Calculated results with some random noise added

Calculations on the Sc_Si-Ti_Si pair in 4H-SiC with approximate HSE06 yield a ε(0/-1) − E_V of -0.14 eV.
Calculations on a nearest-neighbor pair of Ti at a Hf site and a Sr atom occupying a Hf site in ferroelectric orthorhombic HfO2 with approximate HSE06 yield a binding energy (positive if they attract) (Sr_Hf(-2) + Ti_Hf(0) → Sr_Hf–Ti_Hf(-2)) of 0.12 eV.
With approximate r2SCAN, we obtain for interstitial Cr, q = +2 in SiO2 (P3221) (α-quartz, unpaired electrons: 4) a migration energy (along [0 0 1]) of 0.55 eV.
With approximate r2SCAN, we obtain for the +2 state of the Fe interstitial in α-Al2O3 (remark: At the highest saddle the closed shell isn't the lowest electronic state; If the spin changes on the way, to 4 unpaired electrons, the barrier in r2SCAN could be as low as 3.06 eV; If the spin changes on the way, to 4 unpaired electrons, the barrier in HSE06 could be as low as 2.54 eV; If the spin changes on the way, to 2 unpaired electrons, the barrier in r2SCAN in the smaller cell could be as low as 3.61 eV) an activation energy for migration (along [0 0 1]) of 4.51 eV.
With approximate HSE06, we obtain for Ge occupying one Ga site and substitutional Ti on the Ga site on neighbouring sites in β-Ga2O3 a pair binding energy (Ge_Ga(+1) + Ti_Ga(0) → Ge_Ga–Ti_Ga(+1)) of 0.41 eV.
Calculations on the nearest-neighbour pair of In on the Ga sublattice and substitutional F on the N site in wurtzite GaN with approximate HSE06 yield a charge-conserving binding energy for F_N(0) + In_Ga(0) → F_N–In_Ga(0) of 0.68 eV.
Calculations on the first-neighbour pair formed by C at a site normally held by S and a single O atom replacing S in 2H-MoS2 (P63/mmc) with approximate HSE06 (remark: C_S–O_S(-1) has its parts in two layers; at or just beyond a band edge in HSE06) yield a ε(-1/-2) referenced to the valence band edge of 1.89 eV.
Calculations on Zr on Y's site next to a vacancy of Y in bixbyite Y2O3 with approximate HSE06 (remark: at or just beyond a band edge in HSE06) yield a distance of the -2/-3 level below the conduction band of -0.35 eV.